Estimated by a model fitted to DFT

Task: estimate the ML-estimated HSE06 result for a complex of S at an O site and the O vacancy in rutile SnO2 (remark: shallow levels aren't counted).
Answer: +8/+6 level, VBM-referenced 0.12 eV

Q: What does ML-HSE06 give for beryllium substituting for silicon next to magnesium on the silicon site in beta-Si3N4 (remark: shallow levels aren't counted)?
A: The energy of the -2/-3 transition above the valence band top is 2.18 eV.

Q: What does ML-estimated HSE06 give for the nearest-neighbour pair of the B_Si substitutional defect and the N interstitial in 4H-SiC (remark: shallow levels aren't counted)?
A: The ε(0/-1) − E_V is 2.06 eV.

Task: estimate the ML-predicted HSE06 result for the Cl interstitial immediately neighbouring a vacant Al site in wurtzite AlN (remark: shallow levels aren't counted).
Answer: energy of the -2/-4 transition above the valence band top 5.41 eV

Task: estimate the estimated HSE06 hybrid DFT result for Ti on Ga's site next to interstitial vanadium (V, which isn't a vacancy) in wurtzite GaN [P63mc] (remark: shallow levels aren't counted).
Answer: donor level (+/0) above E$_{v}$ 2.72 eV

Q: What does surrogate HSE06 give for the first-neighbour pair formed by Mn at an interstitial site and C occupying one Ge site in diamond-cubic Ge [Fd-3m] (remark: shallow levels aren't counted)?
A: The thermodynamic charge transition level (+2/+1) from the valence band is 0.09 eV.

Task: estimate the ML-predicted HSE06 result for Se substituting for O adjacent to a single Li interstitial in monoclinic ZrO2 (remark: shallow levels aren't counted).
Answer: +1/0 ionization level above the VBM 4.97 eV

Q: What does ML-predicted HSE06 give for Be at a site normally held by Zn in the first coordination shell of one Ga atom in place of a host Zn atom in cubic ZnS (remark: shallow levels aren't counted)?
A: The ε(+1/-1) above the valence band maximum is 3.07 eV.